Surrogate-model predictions

| crystal | symmetry | system | theory | result |
|---|---|---|---|---|
| theta-alumina | C2/m | arsenic-selenium pair (As_O–Se_O) | ML-predicted HSE06 | binding energy (positive if they attract) (between neutral defects) 0.59 eV |
| wurtzite AlN | P63mc | In on Al's site next to Ta on Al's site | ML-estimated HSE06 | binding energy (positive if they attract) (between neutral defects) 0.15 eV |
| monoclinic hafnium oxide | P21/c | sodium-silicon pair (Na_Hf–Si_O) | ML-estimated HSE06 | binding energy (positive if they attract) (Na_Hf(-3) + Si_O(+6) → Na_Hf–Si_O(+3)) 4.95 eV |
| rock salt magnesium oxide | - | sodium-phosphorus pair (Na_Mg–P_O) | surrogate HSE06 | binding energy (positive if they attract) (Na_Mg(-1) + P_O(-1) → Na_Mg–P_O(-2)) -0.5 eV |
| cubic indium phosphide | F-43m | oxygen-yttrium pair (O_P–Y_In) | ML-HSE06 | binding energy (positive if they attract) (O_P(+1) + Y_In(0) → O_P–Y_In(+1)) 0.6 eV |
| beta-gallium oxide | C2/m | gallium divacancy (V_Ga–V_Ga) | ML-predicted HSE06 | binding energy (positive if they attract) (v_Ga(-2) + v_Ga(-1) → v_Ga–v_Ga(-3)) 0.19 eV |
| cubic boron arsenide | F-43m | niobium-vacancy pair (Nb_B–V_As) | ML-estimated HSE06 | binding energy (positive if they attract) (between neutral defects) 3.1 eV |
| h-boron nitride | P63/mmc | antimony-selenium pair (Sb_B–Se_N) | estimated HSE06 | binding energy (positive if they attract) (Sb_B(0) + Se_N(+1) → Sb_B–Se_N(+1)) 0.75 eV |
| alpha-quartz silica | P3221 | beryllium-fluorine pair (Be_Si–F_i) | ML-estimated HSE06 | binding energy (positive if they attract) (Fermi level at the valence band's top) 1.44 eV |
| wurtzite gallium nitride | - | germanium-beryllium pair (Ge_Ga–Be_i) | surrogate HSE06 | binding energy (positive if they attract) (Ge_Ga(+1) + Be_i(+2) + 2 e⁻ → Ge_Ga–Be_i(+1)) 0 eV |
| 3C-silicon carbide | F-43m | tellurium-hydrogen pair (Te_C–H_i) | ML-estimated HSE06 | binding energy (positive if they attract) (Te_C(+2) + H_i(+1) → Te_C–H_i(+3)) -0.7 eV |
| cubic scandium oxide | - | lanthanum-beryllium pair (La_Sc–Be_i) | surrogate HSE06 | binding energy (positive if they attract) (La_Sc(0) + Be_i(-2) → La_Sc–Be_i(-2)) 0.65 eV |
| ceria (CeO2) | Fm-3m | Sc on Ce's site next to Sn on Ce's site | ML-predicted HSE06 | binding energy (positive if they attract) (Fermi level at mid-gap) 0.24 eV |
| diamond cubic silicon | - | vacancy-copper pair (V_Si–Cu_i) | ML-HSE06 | binding energy (positive if they attract) (between neutral defects) 2.01 eV |
| zircon-type hafnium silicate | - | aluminum-chlorine pair (Al_Si–Cl_O) | surrogate HSE06 | binding energy (positive if they attract) (between neutral defects) 6.66 eV |
| zinc blende gallium phosphide | F-43m | vacancy-copper pair (V_P–Cu_i) | ML-predicted HSE06 | binding energy (positive if they attract) (Fermi level at the valence band's top) 0.45 eV |
| IGZO (InGaZnO4) | P2/m | zinc-vacancy pair (Zn_Ga–V_Zn), alloy with ordered site occupancy | estimated HSE06 | binding energy (positive if they attract) (between neutral defects) 1.27 eV |
| 2H-tungsten diselenide | - | gallium-indium pair (Ga_W–In_W) | ML-estimated HSE06 | binding energy (positive if they attract) (between neutral defects) 0.64 eV |
| disilicon dinitride oxide (Si2N2O) | Cmc21 | fluorine-oxygen pair (F_O–O_N) | ML-estimated HSE06 | binding energy (positive if they attract) (F_O(+1) + O_N(+1) → F_O–O_N(+2)) -0.67 eV |
| zinc-blende ZnSe | F-43m | As on Zn's site next to Be on Zn's site | surrogate HSE06 | binding energy (positive if they attract) (Fermi level at the valence band's top) 0.17 eV |
| anatase (titanium dioxide) | - | defect pair of a titanium-on-oxygen antisite defect and vanadium in an interstitial position | estimated HSE06 | binding energy (positive if they attract) (Ti_O(+5) + vanadium_i(+3) → Ti_O–vanadium_i(+8)) -1.06 eV |
| ordered Hf0.5Zr0.5O2 | Pc | germanium-lithium pair (Ge_Zr–Li_Hf), alloy with ordered site occupancy | estimated HSE06 | binding energy (positive if they attract) (Ge_Zr(0) + Li_Hf(-1) → Ge_Zr–Li_Hf(-1)) 0.69 eV |
| zinc-blende SiGe | F-43m | B on Ge's site next to O on Ge's site, an ordered alloy | surrogate HSE06 | binding energy (positive if they attract) (Fermi level at mid-gap) 0.27 eV |
| hexagonal lanthanum oxide | P-3m1 | aluminum-niobium pair (Al_La–Nb_La) | ML-estimated HSE06 | binding energy (positive if they attract) (Al_La(0) + Nb_La(0) → Al_La–Nb_La(0)) 0.28 eV |